A fitted model's guesses:

ML-PBEsol+U run on MnFeSc2O6 in P1 finished: high-frequency relative permittivity = 6.24
ML-DFT-r2SCAN run on crystalline HfN electrode on a-ZrO2, with 4.5 interfacial O atoms per nm² (remark: a learned potential made the glass) finished: work of adhesion W_ad for rigid separation = 5.53 J/m2
ML-DFT-r2SCAN run on Eu12Fe6In in Im-3 finished: plasma frequency ω_p = 1.42 eV
ML-DFT-r2SCAN run on Zr5Zn5Cu2Pd3 in I-43m finished: shear modulus = 48.4 GPa
ML-DFT-r2SCAN run on amorphous Si38Ga32Ni30 oxide (remark: a learned potential made the glass) finished: static dielectric constant ε_0 = 7.6
ML-r2SCAN+rVV10 run on a-La–Zr–Ta–O (19.6 at.% La, 10 at.% Zr, 6 at.% Ta and 64.4 at.% O) (remark: a learned potential made the glass) finished: per-atom formation energy = -3.64 eV per atom
ML-DFT-r2SCAN run on Cr9Si2Sn4Mo9 in R32, Si/Cr site exchange, charge: 0 finished: swap energy ΔE_swap for two nearby atoms = 0.86 eV
ML-DFT-r2SCAN run on PrBiSi in P-62m finished: room-temperature resistivity = 53 μΩ cm
ML-HSE06 with spin–orbit coupling run on Al0.5Ga0.5As0.625P0.375–GaAsP (P content 93.75%) heterointerface on GaAs(001) (remark: this method failed a lab check) finished: ΔE_c (GaAs0.0625P0.9375 relative to Al0.5Ga0.5As0.625P0.375) = -0.13 eV
ML-r2SCAN with HSE06 band edges run on HfSi on H-terminated diamond(001) (remark: this method failed a lab check) finished: Schottky barrier Φ_n = 4.76 eV
ML-DD-RSH-CAM run on Si in Cmcm, aluminum on a lattice site (remark: further charges may be stable) finished: acceptor ionization energy (-1/0) = 0.01 eV
ML-r2SCAN+rVV10 run on BaMnSe3 in P21/m finished: formation enthalpy = -1.34 eV per atom
ML-DFT-r2SCAN run on largely disordered SrAl electrode on a-HfO2, with 7 interfacial O atoms per nm² (remark: a learned potential made the glass) finished: work of adhesion W_ad for rigid separation = 3.00 J/m2
ML-DFT-r2SCAN run on a-Ge–Ta–Y–O (18.4 at.% Ge, 10 at.% Ta, 3.9 at.% Y and 67.7 at.% O) (remark: a learned potential made the glass) finished: ΔE_form = -2.56 eV per atom
ML-r2SCAN+rVV10 with HSE06 band edges run on Cs2SnCl6(110) covered by cubic SrZrO3(110) finished: ΔE_v (SrZrO3 relative to Cs2SnCl6) = 1.72 eV
ML-r2SCAN+rVV10 with HSE06 band edges run on Ag(001) on ZnGa2O4(001) (spinel structure) finished: Schottky barrier Φ_n = 1.02 eV